Surrogate-model predictions

Al on Hf's site next to Na on Hf's site in monoclinic HfO2 (space group P21/c) was studied in estimated HSE (remark: shallow levels aren't counted), where its transition level above valence band (-1/-2) equals 1.17 eV.

Within surrogate HSE, Nb on Zr's site next to W on Zr's site in monoclinic ZrO2 (space group P21/c) is found to have a binding energy (positive if they attract) (Nb_Zr(-1) + W_Zr(0) → Nb_Zr–W_Zr(-1)) of 0.1 eV.

A pair made of N on the O site and interstitial Li in cubic yttrium(III) oxide (space group Ia-3) was studied in surrogate HSE, where its binding energy (positive if they attract) (N_O(+4) + Li_i(+1) → N_O–Li_i(+5)) equals -0.85 eV.

Within surrogate HSE, a pair made of Sn on the Ga site and interstitial Li in cubic gallium monoarsenide is found to have a binding energy (positive if they attract) (between neutral defects) of -0.05 eV.

Within estimated HSE, a pair made of N on a lattice site and vanadium on a lattice site in cubic diamond (carbon) (remark: shallow levels aren't counted) is found to have a transition level above valence band (-1/-2) of 5.19 eV.

Hf migration by the interstitial mechanism in SiC (space group F-43m) (3C, charge 0) was studied in estimated HSE, where its migration barrier equals 1.67 eV.

A pair made of P on the In site and Zr on the In site in c-indium sesquioxide was studied in ML-HSE (remark: shallow levels aren't counted), where its transition level above valence band (+3/+1) equals 2.24 eV.

Within ML-estimated HSE, a pair made of Mg on the Zn site and interstitial C in wurtzite zinc monoxide (space group P63mc) is found to have a binding energy (positive if they attract) (Mg_Zn(0) + C_i(+2) → Mg_Zn–C_i(+2)) of 0.07 eV.